formula; method; remark; result
amorphous Ge32Ga6Se62; ML-DFT-HSE06; a learned potential made the glass; estimated bandgap energy with band tails omitted 2.12 eV
amorphous Sb oxynitride with 37% N; ML-DFT-r2SCAN; a learned potential made the glass; estimated E_g including tail states 1.89 eV
amorphous Al52Ta34Sb14 oxide; ML-DFT-r2SCAN; a learned potential made the glass; estimated E_g including tail states 3.63 eV
melt-quenched amorphous Si–Sr–Ti–O (18.8 at.% Si, 17.6 at.% Sr, 2.7 at.% Ti and 60.8 at.% O); ML-DFT-r2SCAN; a learned potential made the glass; estimated E_g including tail states 3.57 eV
melt-quenched amorphous GeSbTe (atomic ratio Ge:Sb:Te = 37:18:45); ML-r²SCAN+D3; a learned potential made the glass; estimated bandgap energy with band tails omitted 0.94 eV
amorphous Si79Sr21 oxynitride with 12% N; ML-DFT-r2SCAN; a learned potential made the glass; estimated E_g including tail states 3.70 eV
amorphous As56La28Sr10Y6 oxynitride with 15% N; ML-DFT-r2SCAN; a learned potential made the glass; estimated E_g including tail states 3.10 eV
amorphous Si77Al16Ta7 oxynitride with 35% N; ML-DFT-r2SCAN; a learned potential made the glass; estimated E_g including tail states 2.84 eV
melt-quenched amorphous Al–Mg–Ti–Si–O (22 at.% Al, 8.8 at.% Mg, 5.2 at.% Ti, 4 at.% Si and 60.1 at.% O); ML-DFT-HSE06; a learned potential made the glass; estimated E_g including tail states 4.59 eV
amorphous As31Ge26Se26S17; ML-r²SCAN+D3; a learned potential made the glass; estimated bandgap energy with band tails omitted 1.52 eV
amorphous As48Si10S28Se14; ML-r²SCAN+D3; a learned potential made the glass; estimated bandgap energy with band tails omitted 1.81 eV
melt-quenched amorphous Al–Si–Y–O (20.9 at.% Al, 9.9 at.% Si, 7.2 at.% Y and 62 at.% O); ML-DFT-HSE06; a learned potential made the glass; estimated E_g including tail states 5.52 eV